Task: estimate the ML-r2SCAN+rVV10 result for amorphous B53Y47 oxide (remark: a learned potential made the glass).
Answer: E-modulus 90 GPa

Q: What does ML-r2SCAN+rVV10 give for non-crystalline In0.85Sr0.15OxNy (N/(N+O) = 0.52) (remark: a learned potential made the glass)?
A: The E-modulus is 87 GPa.